Estimates for ideal, clean interfaces

Task: estimate the ML-r2SCAN+rVV10 result for a P6_3/mmc Mg (10-11)/Fd-3m MgCu2 (111) stack.
Answer: work of separation 2.37 J/m²

Q: What does ML-r2SCAN+rVV10 give for a Pna2_1 ZnGeN2 (010)/P6_3mc AlN (10-10) stack?
A: The work of separation is 2.25 J/m².

Q: What does ML-r2SCAN+rVV10 give for a Fm-3m Co2MnAl (110)/I4mm BaSrTi2O6 (110) [perovskite (100)] stack (remark: this method failed a lab check: work of separation)?
A: The work of separation is 2.17 J/m².

Q: What does ML-r2SCAN+rVV10 give for a Pna2_1 ZnSiN2 (100)/P-3m1 SnS2 (0001) stack?
A: The work of separation is 0.52 J/m².

Task: estimate the ML-r2SCAN+rVV10 result for Ru (0001) on Co2Si-structured Ni2Si (101) (remark: this method has passed no lab check, and failed one on pairs that react).
Answer: work of separation 4.78 J/m²

Task: estimate the ML-r2SCAN+rVV10 result for a Pm-3m ZrIr3 (111)/Im-3m Ta (110) stack.
Answer: work of separation 5.51 J/m²

Q: What does ML-r2SCAN+rVV10 give for a P6_3/mcm Zr5Si3 (0001)/P4/mmm FePt (001) stack?
A: The work of separation is 4.41 J/m².

Task: estimate the ML-r2SCAN+rVV10 result for a P6_3/mmc Ru (0001)/Pm-3m HoHg (111) stack.
Answer: work of separation 3.3 J/m²

Q: What does ML-r2SCAN+rVV10 give for a P2_1/m Ir4Si5 (001)/Pm-3n Mo3Si (111) stack?
A: The work of separation is 4.84 J/m².

Task: estimate the ML-r2SCAN+rVV10 result for a Fm-3m Co2FeAl (111)/R3m InSe (0001) stack (remark: this method failed a lab check: work of separation).
Answer: work of separation 1.53 J/m²

Task: estimate the ML-r2SCAN+rVV10 result for Pm-3m FeRh(100) on F-43m InSb(100) (remark: this method failed a lab check: work of separation).
Answer: work of separation 2.64 J/m²

Q: What does ML-r2SCAN+rVV10 give for an Im-3m Nb (110)/Fd-3m HfMo2 (111) stack?
A: The work of separation is 5.36 J/m².

Task: estimate the ML-r2SCAN+rVV10 result for a P6_3/mmc Ti (10-11)/Pnma SrCO3 (001) stack (remark: this method failed a lab check: work of separation).
Answer: work of separation 1.59 J/m²

Q: What does ML-r2SCAN+rVV10 give for a Pm-3m TaIr3 (100)/P-4m2 InGaAs2 (001) [zincblende (100)] stack (remark: this method failed a lab check: work of separation)?
A: The work of separation is 3.22 J/m².

Task: estimate the ML-r2SCAN+rVV10 result for a P2_1/c MoO2 (010)/I4/mcm TiSb2 (110) stack.
Answer: work of separation 2.27 J/m²

Task: estimate the ML-r2SCAN+rVV10 result for a P6_3/mmc InGaO3 (0001)/F-43m BeS (111)A stack.
Answer: work of separation 2.26 J/m²

Q: What does ML-r2SCAN+rVV10 give for a Cmcm CaAg (111)/I-43d Sc4C3 (110) stack (remark: this method failed a lab check: work of separation)?
A: The work of separation is 1.68 J/m².

Q: What does ML-r2SCAN+rVV10 give for I41/amd YPO4(110) on Pmc21 AlGaN2(010) [wurtzite (10-10)]?
A: The work of separation is 1.01 J/m².

Q: What does ML-r2SCAN+rVV10 give for P-6m2 MoP(10-10) on P3121 GeO2(10-11) (remark: this method failed a lab check: work of separation)?
A: The work of separation is 1.29 J/m².

Task: estimate the ML-r2SCAN+rVV10 result for a Fm-3m PbSe (110)/R-3m RbSmO2 (10-14) stack.
Answer: work of separation 0.54 J/m²

Task: estimate the ML-r2SCAN+rVV10 result for Cmcm ZrSi2(010) on Pm-3m KMgH3(100) (remark: this method failed a lab check: work of separation).
Answer: work of separation 0.7 J/m²

Q: What does ML-r2SCAN+rVV10 give for an Im-3m Ta (100)/Pm-3m YbIn (100) stack?
A: The work of separation is 3.09 J/m².

Task: estimate the ML-r2SCAN+rVV10 result for an I4/mmm In (101)/I4/mmm WSi2 (110) stack.
Answer: work of separation 1.85 J/m²

Task: estimate the ML-r2SCAN+rVV10 result for an I4/mmm In (101)/I4/mmm Gd2BiO2 (001) stack.
Answer: work of separation 1.71 J/m²